Formula & Symmetry & Theory & Longitudinal elastic wave velocity (v$_{l}$) [km/s] \\
\hline
HfPdPtGa & I$\bar{4}$m2, tetragonal & ML-r2SCAN meta-GGA & 4.12 \\
Si$_{7}$Al & R$\bar{3}$m, rhombohedral & ML-r2SCAN meta-GGA & 8.51 \\
CaYRhIn & Amm2, orthorhombic & ML-r2SCAN meta-GGA & 3.98 \\
SrAsF5 & Pbcm & ML-r2SCAN meta-GGA & 4.03 \\